Surrogate-model predictions for materials that may not exist (not calculations):

[ML-r2SCAN] MgAl5S (space group P4/mmm): shear modulus G = 27.5 GPa
[ML-r2SCAN with HSE06 band edges] Pd2B on Ge(110) (remark: this method failed a lab check): E_c − E_F at the interface = 0.58 eV
[ML-r2SCAN with HSE06's shift] melt-quenched amorphous (Lu2O3)0.486(Al2O3)0.315(TiO2)0.126(SiO2)0.072 (remark: a learned potential made the glass; this method failed a lab check): predicted Tauc gap = 4.51 eV
[ML-r2SCAN+rVV10] (10-10) AlAs surface (space group P6_3mc): VBM depth below vacuum = 5.61 eV
[an ML model of a dielectric-dependent hybrid + SOC] BiAlO3/BaZrO3 on Ca0.5Pb0.5Zr0.5Ge0.5O3(001) (remark: this method failed a lab check): conduction band offset of BaZrO3 with respect to BiAlO3 = 1.51 eV
[ML-r2SCAN] (010) Cs2Tl2CuGaSe4 surface (space group C222): VBM depth below vacuum = 2.91 eV
[ML-r2SCAN] Co3Ir gate electrode on SiO2 (remark: a learned potential made the glass; this method failed a lab check): gate electrode EWF = 4.36 eV
[ML-HSE06] CaMg2N2 (space group P-3m1), vanadium substituting for magnesium (remark: further charges may be stable): (+/0) thermodynamic transition level above the valence band edge = 2.51 eV
[ML-r2SCAN+rVV10] Ba12Tl3BiO22 (space group P1): shear modulus G = 31.9 GPa
[ML-r2SCAN] Pt3Tl on amorphous SiO2 (remark: a learned potential made the glass): unrelaxed work of adhesion = 0.17 J m⁻²
[ML-r2SCAN+rVV10 with HSE06 band edges] orthorhombic FeSe2(010) covered by trigonal SrMg2Bi2(0001): valence band offset of SrMg2Bi2 with respect to FeSe2 = 0.76 eV
[ML-PBEsol] (10-10) CrSe surface (space group P6_3/mmc): E_surf = 0.64 J m⁻²
[ML-r2SCAN+rVV10] Ba(BF4)2 (space group R-3): electron effective mass m* = 0.65 mₑ
[ML-r2SCAN+U] Zr3Mn4Sn2O13 (space group P-1), (100) surface: VBM depth below vacuum = 4.97 eV
[ML-HSE06] Mg10H10Cl2N2O8 (space group P2_1/c): predicted bandgap energy = 5.33 eV
[ML-r2SCAN] Pb5Sb3O12F (space group P6_3/m): optical dielectric constant = 4.39